Neural-network predictions for real and hypothetical materials (not simulated directly)

Compound, Functional, Free energy change per solute atom on segregation from the bulk to grain boundaries [eV]
S-doped Al at 550 K, ML-DFT (r2SCAN), -1.06
Ca solute in hcp Co at 550 K, ML-DFT (r2SCAN), -1.38
Bi-doped Ti at 400 K, ML-DFT (r2SCAN), -0.40
Y-doped Ru at 800 K, ML-DFT (r2SCAN), -1.09
P-doped Ru at 550 K, ML-DFT (r2SCAN), -1.42
Hf in hcp Co at 650 K, ML-DFT (r2SCAN), -0.67
Br in Rh at 850 K, ML-DFT (r2SCAN), -1.35
Y-doped Rh at 700 K, ML-DFT (r2SCAN), -1.18
Cd-doped Ir at 900 K, ML-DFT (r2SCAN), -0.78
Hg in Cu at 450 K, ML-DFT (r2SCAN), -0.54
N-doped Cu at 800 K, ML-DFT (r2SCAN), -0.57
Br-doped Pd at 750 K, ML-DFT (r2SCAN), -0.73